Estimated by a model fitted to DFT

| crystal | method | remark | result |
|---|---|---|---|
| trigonal Co2AlSi2(11-20) with a tetragonal MoO2(001) overlayer | surrogate r²SCAN+rVV10 | - | separation work 1.98 J/m² |
| tetragonal NbP(001) with a TaN(10-10) [P-6m2] overlayer | surrogate r²SCAN+rVV10 | - | separation work 3.73 J/m² |
| hexagonal WC(11-20) with a rhombohedral NiS(10-11) overlayer | surrogate r²SCAN+rVV10 | - | separation work 3.34 J/m² |
| cubic Ba3SnO(110) with an orthorhombic RuB2(110) overlayer | surrogate r²SCAN+rVV10 | - | separation work 1.43 J/m² |
| tetragonal Mo2B(101) with an α-MoGe2(100) overlayer | surrogate r²SCAN+rVV10 | - | separation work 3.93 J/m² |
| P212121 Ag2GeO3(001) on I4/mmm CaO2(001) | surrogate r²SCAN+rVV10 | - | separation work 0.84 J/m² |
| c-BN(110) with a tetragonal BiOF(001) overlayer | surrogate r²SCAN+rVV10 | - | separation work 1.16 J/m² |
| Sn(100) on B-ended TaB2(0001) (aluminium diboride structure) | surrogate r²SCAN+rVV10 | this method has passed no lab check, and failed one on pairs that react | ideal work of separation (W_sep) 1.45 J/m² |
| A15 Cr3Si(100) with a CsCl-type TmTl(111) overlayer | surrogate r²SCAN+rVV10 | - | separation work 2.83 J/m² |
| cubic BeSe(110) with a rhombohedral RbTbS2(10-14) overlayer | surrogate r²SCAN+rVV10 | - | separation work 0.38 J/m² |
| L10 MnPt(110) with a rutile RuO2(100) overlayer | surrogate r²SCAN+rVV10 | - | separation work 2.72 J/m² |
| Pm-3m NiAl(110) on Ibam SiSe2(010) | surrogate r²SCAN+rVV10 | this method failed a lab check: work of separation | separation work 0.35 J/m² |